Estimated by a model fitted to DFT

According to ML-HSE06, Li on the C sublattice directly beside one Au atom in place of a host Si atom in 3C-SiC (F-43m) has a E_B (neutral) of 3.35 eV.